# A fitted model's guesses for materials that may not exist (not first-principles results)

We ran ML-r2SCAN+rVV10 on Bi₂Se₃ monolayer supported on Zn (101̄0) and found that its unrelaxed work of separation W_sep is 0.42 J/m2. When BiOBr monolayer supported on Ni (100) is calculated with ML-r2SCAN+rVV10, the unrelaxed work of separation W_sep is 0.70 J/m2. When ZrNCl monolayer supported on HfSiS is calculated with ML-r2SCAN+rVV10, the unrelaxed work of separation W_sep is 0.24 J/m2. We ran ML-r2SCAN+rVV10 on monolayer GaS on Pd(100) and found that its unrelaxed work of separation W_sep is 1.33 J/m2. We ran ML-r2SCAN+rVV10 on SnS₂ monolayer supported on CoSi₂ (111) and found that its unrelaxed work of separation W_sep is 0.90 J/m2. When Bi₂Se₃ monolayer supported on Cu (100) is calculated with ML-r2SCAN+rVV10, the unrelaxed work of separation W_sep is 1.52 J/m2. We ran ML-r2SCAN+rVV10 on BiOCl monolayer supported on AuIn₂ (111) and found that its unrelaxed work of separation W_sep is 0.27 J/m2. When BiOI monolayer supported on ZrSiTe is calculated with ML-r2SCAN+rVV10, the unrelaxed work of separation W_sep is 0.22 J/m2. When GeS monolayer supported on Sb (011̄2) is calculated with ML-r2SCAN+rVV10, the unrelaxed work of separation W_sep is 0.40 J/m2. When ZrSe₂ monolayer supported on ZrSiTe is calculated with ML-r2SCAN+rVV10, the unrelaxed work of separation W_sep is 0.27 J/m2. We ran ML-r2SCAN+rVV10 on α-In₂Se₃ monolayer (tetrahedral In down) supported on Mo (110) and found that its unrelaxed work of separation W_sep is 5.17 J/m2. We ran ML-r2SCAN+rVV10 on monolayer BiOCl on Pt(111) and found that its unrelaxed work of separation W_sep is 0.46 J/m2. We ran ML-r2SCAN+rVV10 on ZrNCl monolayer supported on Os (101̄0) and found that its unrelaxed work of separation W_sep is 0.46 J/m2. We ran ML-r2SCAN+rVV10 on InSe monolayer supported on Td-MoTe₂ and found that its unrelaxed work of separation W_sep is 0.23 J/m2. We ran ML-r2SCAN+rVV10 on HfSe₂ monolayer supported on Tl (101̄0) and found that its unrelaxed work of separation W_sep is 0.48 J/m2. We ran ML-r2SCAN+rVV10 on SnO monolayer supported on ZrC (100) and found that its unrelaxed work of separation W_sep is 0.57 J/m2. When WSi₂N₄ monolayer supported on Zr (0001) is calculated with ML-r2SCAN+rVV10, the unrelaxed work of separation W_sep is 0.79 J/m2. When α-In₂Se₃ monolayer (tetrahedral In down) supported on RuO₂ (110) is calculated with ML-r2SCAN+rVV10, the unrelaxed work of separation W_sep is 0.40 J/m2. When monolayer Sb2Te3 on TaN(100) is calculated with ML-r2SCAN+rVV10, the unrelaxed work of separation W_sep is 1.86 J/m2. We ran ML-r2SCAN+rVV10 on phosphorene monolayer supported on Ti (101̄0) and found that its unrelaxed work of separation W_sep is 6.60 J/m2. We ran ML-r2SCAN+rVV10 on PtSe₂ monolayer supported on Au (100) and found that its unrelaxed work of separation W_sep is 0.90 J/m2. When phosphorene monolayer supported on Mo (111) is calculated with ML-r2SCAN+rVV10, the unrelaxed work of separation W_sep is 5.60 J/m2. We ran ML-r2SCAN+rVV10 on Bi₂Se₃ monolayer supported on Pd (111) and found that its unrelaxed work of separation W_sep is 1.56 J/m2. When monolayer MoSSe (Se side down) on Mo(110) is calculated with ML-r2SCAN+rVV10, the unrelaxed work of separation W_sep is 1.60 J/m2. We ran ML-r2SCAN+rVV10 on monolayer GaTe on Ag(110) and found that its unrelaxed work of separation W_sep is 0.64 J/m2. We ran ML-r2SCAN+rVV10 on ZrNCl monolayer supported on ZrSiSe and found that its unrelaxed work of separation W_sep is 0.23 J/m2. We ran ML-r2SCAN+rVV10 on PtTe₂ monolayer supported on Y (0001) and found that its unrelaxed work of separation W_sep is 2.14 J/m2. When PtTe₂ monolayer supported on IrO₂ (110) is calculated with ML-r2SCAN+rVV10, the unrelaxed work of separation W_sep is 1.19 J/m2. When GeSe monolayer supported on MoSi₂ (110) is calculated with ML-r2SCAN+rVV10, the unrelaxed work of separation W_sep is 1.45 J/m2. We ran ML-r2SCAN+rVV10 on PbI₂ monolayer supported on Zn (101̄0) and found that its unrelaxed work of separation W_sep is 0.25 J/m2. We ran ML-r2SCAN+rVV10 on monolayer ZrSe3 on Al(111) and found that its unrelaxed work of separation W_sep is 0.98 J/m2. When PtSe₂ monolayer supported on ZrC (100) is calculated with ML-r2SCAN+rVV10, the unrelaxed work of separation W_sep is 0.78 J/m2.